Machine-learning estimates for materials that may not exist:

ML-r2SCAN meta-GGA gives amorphous Al39S27Te34 (remark: a learned potential made the glass) a static dielectric constant of 11.5.
ML-r2SCAN meta-GGA predicts that orthorhombic YCo₂SiC(100) [Cmcm, orthorhombic] has a specific surface energy of 2.35 J m-2.
ML-HSE06 on a learned potential's paths gives O vacancy diffusion in monoclinic GaSnTaO₆ [P2₁/c, monoclinic] (ion charge: -2, path: the easiest) a diffusion energy barrier of 1.32 eV.
ML-r2SCAN meta-GGA predicts that tetragonal HgGa₂S₄ [P4̄2₁m, tetragonal] has a ΔHf of -0.66 eV atom⁻¹.